formula	space group	system	method	remark	result
AsKLiNa	P2_1/m, #11	nitrogen substituting for arsenic, in the growth that favours it most	ML-r2SCAN with HSE06 band edges	further charges may be stable	formation energy with the Fermi level at midgap 1.68 eV
C2I10La5MoSe	Cmc2_1, #36	-	ML-r2SCAN+rVV10	-	bulk modulus K 24.7 GPa